## a-GeO2-ZnO-SnO2 (molar ratio 41:39:20)
ML-r2SCAN+rVV10 results
remark: a learned potential made the glass
formation energy: -1.69 eV per atom

## a-Si59Sc22Se19
ML-r2SCAN+rVV10 results
remark: a learned potential made the glass
formation energy: -0.44 eV per atom

## Fe46Hf26B19Zr9 metallic glass
ML-r²SCAN results
remark: a learned potential made the glass
formation energy: -0.08 eV per atom

## a-SnO2-SiO2-ZnO (molar ratio 40:35:25)
ML-r2SCAN+rVV10 results
remark: a learned potential made the glass
formation energy: -2.14 eV per atom

## W64Si20Hf16 metallic glass
ML-r2SCAN+rVV10 results
remark: a learned potential made the glass
formation energy: 0.08 eV per atom

## amorphous Mg47W46K7 oxide
ML-r2SCAN+rVV10 results
remark: a learned potential made the glass
formation energy: -2.54 eV per atom

## a-WO3-SiO2 (molar ratio 54:46)
ML-r2SCAN+rVV10 results
remark: a learned potential made the glass
formation energy: -2.49 eV per atom

## a-ZrO2-TeO2-GeO2 (18 mol% TeO2 and 8 mol% GeO2, balance ZrO2)
ML-r2SCAN+rVV10 results
remark: a learned potential made the glass
formation energy: -3.03 eV per atom